At the ML-r²SCAN+U level, triclinic Ba2ZrRuO6 (P1) shows a mean electron effective mass of 2.12 m_e.
At the ML-r2SCAN level, cubic Rb2BiPaO6 (Fm-3m) shows a mean electron effective mass of 0.59 m_e.
At the ML-r2SCAN level, triclinic Ca2NaTeO6 (P1) shows a mean electron effective mass of 16.0 m_e.
According to ML-r²SCAN+rVV10, monoclinic Cs3K3Hf2ZrS9 (C2/c) has a mean electron effective mass of 1.53 m_e.
According to ML-r²SCAN+rVV10, triclinic K3Ac2YTe4Se2 (P-1) has a mean electron effective mass of 0.63 m_e.
At the ML-r2SCAN level, cubic CoGaCr4S8 (F-43m) shows a mean electron effective mass of 1.01 m_e.
At the ML-r2SCAN level, Sr2SnOsO6 (P21/c) shows a mean electron effective mass of 3.9 m_e.
According to ML-r2SCAN, rhombohedral Ba6Gd2Te3O18 (R-3m) has a mean electron effective mass of 0.61 m_e.
At the ML-r2SCAN level, orthorhombic CsSm2AgSe4 (Cmcm) shows a mean electron effective mass of 0.68 m_e.
At the ML-r2SCAN level, tetragonal ordered In2Se1.5S1.5 (I4_1md) shows a mean electron effective mass of 0.230 m_e.
According to ML-r²SCAN+U, triclinic CaDyCu2O6 (P-1) has a mean electron effective mass of 1.94 m_e.
At the ML-r2SCAN level, monoclinic Fr2NaGa7Sn2F28 (Cc) shows a mean electron effective mass of 1.44 m_e.
According to ML-r2SCAN, Li2CaZn2O4 (C2/m) has a mean electron effective mass of 0.42 m_e.
At the ML-r²SCAN+U+rVV10 level, Ca6Mn2PdI18 (Cmmm) shows a mean electron effective mass of 3.2 m_e.
At the ML-r²SCAN+rVV10 level, monoclinic K2H4TeO6 (C2/c) shows a mean electron effective mass of 0.59 m_e.
At the ML-r²SCAN+rVV10 level, tetragonal Ac2MgN2I2 (I4/mmm) shows a mean electron effective mass of 0.41 m_e.